# Output of a DFT surrogate (not simulated directly)

[ML-r²SCAN+rVV10 with HSE06 band edges] Sn(101)/ML BiOI contact (remark: this method failed a lab check): Schottky barrier height for electrons = -0.37 eV
[ML-r²SCAN+rVV10 with HSE06 band edges] monolayer SnO on Re(0001) (remark: this method failed a lab check): Schottky barrier height for electrons = 1.59 eV
[ML-r²SCAN+rVV10 with HSE06 band edges] NbC(100)/ML TiS3 contact (remark: this method failed a lab check): Schottky barrier height for electrons = 0.11 eV
[ML-r²SCAN+rVV10 with HSE06 band edges] TaS2/ML MoSe2 contact (remark: this method failed a lab check): Schottky barrier height for electrons = 1.77 eV
[ML-r²SCAN+rVV10 with HSE06 band edges] NbSe2/ML SnSe contact (remark: this method failed a lab check): Schottky barrier height for electrons = 1.55 eV
[ML-r²SCAN+rVV10 with HSE06 band edges] PdTe2/ML GaSe contact (remark: this method failed a lab check): Schottky barrier height for electrons = 1.32 eV
[ML-r²SCAN+rVV10 with HSE06 band edges] Cu(110)/ML SnS contact (remark: this method failed a lab check): Schottky barrier height for electrons = 0.72 eV
[ML-r²SCAN+rVV10 with HSE06 band edges] As(0001)/ML Bi2Te3 contact (remark: this method failed a lab check): Schottky barrier height for electrons = -0.57 eV
[ML-r²SCAN+rVV10 with HSE06 band edges] monolayer PtS2 on VN(100) (remark: this method failed a lab check): Schottky barrier height for electrons = 0.65 eV
[ML-r²SCAN+rVV10 with HSE06 band edges] Fe(110)/ML BiOI contact (remark: this method failed a lab check): Schottky barrier height for electrons = -0.60 eV
[ML-r²SCAN+rVV10 with HSE06 band edges] monolayer WS2 on Os(0001) (remark: this method failed a lab check): Schottky barrier height for electrons = 0.74 eV
[ML-r²SCAN+rVV10 with HSE06 band edges] NiTe2/ML WS2 contact (remark: this method failed a lab check): Schottky barrier height for electrons = 0.84 eV
[ML-r²SCAN+rVV10 with HSE06 band edges] NiAl(110)/ML ZrS2 contact (remark: this method failed a lab check): Schottky barrier height for electrons = 0.39 eV
[ML-r²SCAN+rVV10 with HSE06 band edges] Ta2Se/ML PdSe2 contact (remark: this method failed a lab check): Schottky barrier height for electrons = 0.60 eV
[ML-r²SCAN+rVV10 with HSE06 band edges] Co(0001)/ML Bi2Se3 contact (remark: this method failed a lab check): Schottky barrier height for electrons = -0.80 eV
[ML-r²SCAN+rVV10 with HSE06 band edges] monolayer SnSe2 on Cd(0001) (remark: this method failed a lab check): Schottky barrier height for electrons = 0.02 eV